Machine-learning estimates, not calculations

Pm-3m CoAl(110) on P-3m1 Ag2F(10-10) by estimated r2SCAN+rVV10 → work of separation per unit area 2.16 J/m^2
triclinic Ca2V2O7(101)/rhombohedral AlF3(01-12) interface by estimated r2SCAN+rVV10 → work of separation per unit area 0.94 J/m^2